{"formula": "amorphous Ta69W31 oxide", "xc": "ML-r2SCAN with HSE06's shift", "remark": "a learned potential made the glass; this method failed a lab check", "estimated optical gap E_opt from Tauc extrapolation [eV]": 4.18}
{"formula": "Al₂O₃-SiO₂-TiO₂ glass (21.5 mol% SiO₂ and 13.2 mol% TiO₂, balance Al₂O₃)", "xc": "ML-r2SCAN with HSE06's shift", "remark": "a learned potential made the glass; this method failed a lab check", "estimated optical gap E_opt from Tauc extrapolation [eV]": 4.34}
{"formula": "P₂O₅-doped SiO₂ glass (3.6 mol% P₂O₅)", "xc": "ML-r2SCAN with HSE06's shift", "remark": "a learned potential made the glass; this method failed a lab check", "estimated optical gap E_opt from Tauc extrapolation [eV]": 8.03}
{"formula": "amorphous Ti64Cr33Si3 oxide", "xc": "ML-r2SCAN with HSE06's shift", "remark": "a learned potential made the glass; this method failed a lab check", "estimated optical gap E_opt from Tauc extrapolation [eV]": 3.77}
{"formula": "Sr₀.₇₁Zn₀.₂₉O glass", "xc": "ML-r2SCAN with HSE06's shift", "remark": "a learned potential made the glass; this method failed a lab check", "estimated optical gap E_opt from Tauc extrapolation [eV]": 3.31}
{"formula": "amorphous Ga3Te92S5", "xc": "ML-r2SCAN with HSE06's shift", "remark": "a learned potential made the glass; this method failed a lab check", "estimated optical gap E_opt from Tauc extrapolation [eV]": 0.48}
{"formula": "amorphous Al66Si21Zr13 oxynitride with 20% N", "xc": "ML-r2SCAN with HSE06's shift", "remark": "a learned potential made the glass; this method failed a lab check", "estimated optical gap E_opt from Tauc extrapolation [eV]": 4.55}
{"formula": "Si₄₆Te₄₃In₁₁ glass", "xc": "ML-r2SCAN with HSE06's shift", "remark": "a learned potential made the glass; this method failed a lab check", "estimated optical gap E_opt from Tauc extrapolation [eV]": 0.85}
{"formula": "Y₂O₃/Nb₂O₅-doped Al₂O₃ glass (7 mol% Y₂O₃ and 4 mol% Nb₂O₅)", "xc": "ML-r2SCAN with HSE06's shift", "remark": "a learned potential made the glass; this method failed a lab check", "estimated optical gap E_opt from Tauc extrapolation [eV]": 4.78}
{"formula": "TiO₂/Nb₂O₅/Ta₂O₅-doped TeO₂ glass (12 mol% TiO₂, 5.4 mol% Nb₂O₅ and 3.3 mol% Ta₂O₅)", "xc": "ML-r2SCAN with HSE06's shift", "remark": "a learned potential made the glass; this method failed a lab check", "estimated optical gap E_opt from Tauc extrapolation [eV]": 3.58}
{"formula": "amorphous Fe55Ni28Si17 oxide", "xc": "ML-r2SCAN with HSE06's shift", "remark": "a learned potential made the glass; this method failed a lab check", "estimated optical gap E_opt from Tauc extrapolation [eV]": 3.97}
{"formula": "HfO₂-Al₂O₃-ZrO₂ glass (14.8 mol% ZrO₂ and 13.6 mol% Al₂O₃, balance HfO₂)", "xc": "ML-r2SCAN with HSE06's shift", "remark": "a learned potential made the glass; this method failed a lab check", "estimated optical gap E_opt from Tauc extrapolation [eV]": 5.45}
{"formula": "amorphous La54Al36Te5Zr5 oxide", "xc": "ML-r2SCAN with HSE06's shift", "remark": "a learned potential made the glass; this method failed a lab check", "estimated optical gap E_opt from Tauc extrapolation [eV]": 4.90}
{"formula": "Ag₄₅Ge₂₉In₂₂Te₄ glass", "xc": "ML-r2SCAN with HSE06's shift", "remark": "a learned potential made the glass; this method failed a lab check", "estimated optical gap E_opt from Tauc extrapolation [eV]": 0.91}
{"formula": "SiO₂-B₂O₃-Al₂O₃ glass (23.7 mol% B₂O₃ and 7.9 mol% Al₂O₃, balance SiO₂)", "xc": "ML-r2SCAN with HSE06's shift", "remark": "a learned potential made the glass; this method failed a lab check", "estimated optical gap E_opt from Tauc extrapolation [eV]": 7.67}
{"formula": "SiO₂-Al₂O₃-MgO-B₂O₃ glass (17.3 mol% MgO, 15.4 mol% Al₂O₃ and 8 mol% B₂O₃, balance SiO₂)", "xc": "ML-r2SCAN with HSE06's shift", "remark": "a learned potential made the glass; this method failed a lab check", "estimated optical gap E_opt from Tauc extrapolation [eV]": 6.55}
{"formula": "PbO-Al₂O₃-La₂O₃-WO₃ glass (21.6 mol% Al₂O₃, 9.2 mol% La₂O₃ and 9.2 mol% WO₃, balance PbO)", "xc": "ML-r2SCAN with HSE06's shift", "remark": "a learned potential made the glass; this method failed a lab check", "estimated optical gap E_opt from Tauc extrapolation [eV]": 3.26}
{"formula": "SiO₂-doped Nb₂O₅ glass (9.5 mol% SiO₂)", "xc": "ML-r2SCAN with HSE06's shift", "remark": "a learned potential made the glass; this method failed a lab check", "estimated optical gap E_opt from Tauc extrapolation [eV]": 4.16}
{"formula": "Se₈₉Al₈Ge₃ glass", "xc": "ML-r2SCAN with HSE06's shift", "remark": "a learned potential made the glass; this method failed a lab check", "estimated optical gap E_opt from Tauc extrapolation [eV]": 1.45}
{"formula": "Sb₄₈Te₂₃S₁₆As₁₃ glass", "xc": "ML-r2SCAN with HSE06's shift", "remark": "a learned potential made the glass; this method failed a lab check", "estimated optical gap E_opt from Tauc extrapolation [eV]": 0.49}
{"formula": "PbO/SiO₂-doped TiO₂ glass (11 mol% PbO and 8 mol% SiO₂)", "xc": "ML-r2SCAN with HSE06's shift", "remark": "a learned potential made the glass; this method failed a lab check", "estimated optical gap E_opt from Tauc extrapolation [eV]": 3.89}
{"formula": "Nb₂O₅/SiO₂-doped Ta₂O₅ glass (13.3 mol% Nb₂O₅ and 9.5 mol% SiO₂)", "xc": "ML-r2SCAN with HSE06's shift", "remark": "a learned potential made the glass; this method failed a lab check", "estimated optical gap E_opt from Tauc extrapolation [eV]": 4.52}
{"formula": "Te₄₂Ge₄₁Se₁₇ glass", "xc": "ML-r2SCAN with HSE06's shift", "remark": "a learned potential made the glass; this method failed a lab check", "estimated optical gap E_opt from Tauc extrapolation [eV]": 0.54}
{"formula": "Al₂O₃/SrO-doped SiO₂ glass (11.1 mol% Al₂O₃ and 5.6 mol% SrO)", "xc": "ML-r2SCAN with HSE06's shift", "remark": "a learned potential made the glass; this method failed a lab check", "estimated optical gap E_opt from Tauc extrapolation [eV]": 6.91}